Estimated by a model fitted to DFT

monoclinic ZrO2, complex of In on the Zr site and S in place of one O atom by estimated HSE06 (remark: shallow levels aren't counted) -> energy of the +7/+5 transition above the valence band top 0.24 eV
hexagonal La2O3, Ca_La-C_i pair by estimated HSE06 -> binding energy (positive if they attract) (Ca_La(-1) + C_i(+4) → Ca_La–C_i(+3)) 1.35 eV
beta-trisilicon tetranitride, complex formed by interstitial vanadium and Zr replacing Si by surrogate hybrid DFT (HSE06) (remark: shallow levels aren't counted) -> E(1+/0) - E_VBM 3.18 eV
α-Al2O3, Ge at a site normally held by Al with a single Sb atom replacing Al as its nearest neighbour by surrogate HSE06 -> complex binding energy for total charge -3 0.08 eV
fluorite CaF2, nearest-neighbor pair of Zr on the Ca site and an Al atom occupying a Ca site by ML-predicted HSE06 -> pair binding energy (Al_Ca(-1) + Zr_Ca(0) → Al_Ca–Zr_Ca(-1)) 0.71 eV
4H-SiC, As on the Si sublattice and Co on the C sublattice side by side by ML-predicted HSE06 -> binding energy at E_F = the conduction band's bottom 1.23 eV
alpha-quartz SiO2, substitutional Ga on the Si site as a nearest neighbour of I occupying one O site by ML-HSE06 -> binding energy of the complex formed via Ga_Si(0) + I_O(+1) → Ga_Si–I_O(+1) 2.56 eV
anatase TiO2 (I41/amd), Sr on Ti's site next to interstitial Ni by ML-estimated HSE06 (remark: shallow levels aren't counted) -> transition level for +3/+2 relative to the VBM 0.64 eV